Approximate values: calculated results with some random noise added.

System: interstitial F at the Ge/Si(111) interface (2D concentration of 1.95×10¹⁴ atoms per cm²) (remark: another sort of site lies lower); functional: approximate HSE06; interfacial segregation energy (Ge bulk reference): about 0.0 eV.
The value we adopt for the approximate r2SCAN energy of segregation to the interface from within In0.25Ga0.75As of substitutional Sc on the Ga or In site at the In0.25Ga0.75As/GaAs(001) heterointerface (2D concentration of 1.56×10¹⁴ atoms per cm²) is about 0.0 eV.
The entry for substitutional C on Ge or Si sites at the Si0.5Ge0.5/Si(001) interface (2D concentration of 1.69×10¹⁴ atoms per cm²) (remark: the alloy is an ordered stand-in) records the approximate r2SCAN interfacial segregation energy (Si bulk reference) as about 0.0 eV.
The table lists the approximate r2SCAN interfacial segregation energy (Si bulk reference) for substitutional P on Ge or Si sites at the Si0.5Ge0.5/Si(110) interface (2D concentration of 0.6×10¹⁴ atoms per cm²) (remark: the alloy is an ordered stand-in) as about 0.02 eV.
Approximate r2SCAN puts the energy of segregation to the interface from within GaN for C in place of N at the interface of AlN on GaN(0001) (2.85×10¹⁴ per cm²) at -0.02 eV.
The energy of segregation to the interface from within GaAs obtained with approximate HSE06 for Al0.5Ga0.5As on (001) GaAs with C substitution for As at the interface (2D concentration of 1.56×10¹⁴ atoms per cm²) is -0.1 eV.
Density functional theory with approximate r2SCAN puts the interfacial segregation energy (Si bulk reference) for the Cl interstitial at the interface between the Si layer and the underlying Si0.75Ge0.25(001) (2D concentration of 1.66×10¹⁴ atoms per cm²) (remark: the alloy is an ordered stand-in) at -0.1 eV.
When Cu in an interfacial interstitial site of the GaP/Si(001) heterostructure (2D concentration of 1.69×10¹⁴ atoms per cm²) is treated with approximate HSE06, the interfacial segregation energy (Si bulk reference) is 0.03 eV.
Result for substitutional Zn on Ge or Si sites at the Si0.75Ge0.25/Si(110) interface (2D concentration of 0.6×10¹⁴ atoms per cm²) (remark: the alloy is an ordered stand-in), approximate r2SCAN level, energy of segregation to the interface from within Si0.75Ge0.25: about 0.1 eV.
The approximate HSE06 number for the energy of segregation to the interface from within Si0.75Ge0.25 of Sb in place of Ge or Si at the interface of Si0.75Ge0.25 on Si(110) (1.19×10¹⁴ per cm²) (remark: the alloy is an ordered stand-in) is -0.04 eV.
For boron occupying germanium or silicon sites at the interface of silicon grown on (001)-oriented Si0.75Ge0.25 (2D concentration of 0.83×10¹⁴ atoms per cm²) (remark: the alloy is an ordered stand-in), approximate r2SCAN gives the interfacial segregation energy (Si bulk reference) as -0.03 eV.
Next is Al0.25Ga0.75As on (001) GaAs with N substitution for As at the interface (2D concentration of 1.56×10¹⁴ atoms per cm²), where approximate HSE06 puts the energy of segregation to the interface from within Al0.25Ga0.75As at about -0.04 eV.
The value we adopt for the approximate r2SCAN interfacial segregation energy (Si bulk reference) of the Ge/Si(001) heterojunction with Sn on an interfacial Ge or Si site (2D concentration of 1.69×10¹⁴ atoms per cm²) is -0.03 eV.
Checked the approximate r2SCAN energy of segregation to the interface from within In0.5Ga0.5P for substitutional Ge on the Ga or In site at the In0.5Ga0.5P/GaAs(001) heterointerface (2D concentration of 1.56×10¹⁴ atoms per cm²) and got about -0.08 eV.
The approximate HSE06 number for the interfacial segregation energy (Si bulk reference) of beryllium occupying germanium or silicon sites at the interface of silicon grown on (001)-oriented Si0.75Ge0.25 (2D concentration of 1.66×10¹⁴ atoms per cm²) (remark: the alloy is an ordered stand-in) is -0.31 eV.
Turning to As in place of Ge or Si at the interface of Si0.5Ge0.5 on Si(001) (1.69×10¹⁴ per cm²) (remark: the alloy is an ordered stand-in), the approximate r2SCAN interfacial segregation energy (Si bulk reference) amounts to 0.0 eV.
For a system consisting of the Ge/Si(001) heterojunction with Mg on an interfacial Ge or Si site (2D concentration of 1.69×10¹⁴ atoms per cm²), the approximate r2SCAN interfacial segregation energy (Si bulk reference) is about -0.96 eV.
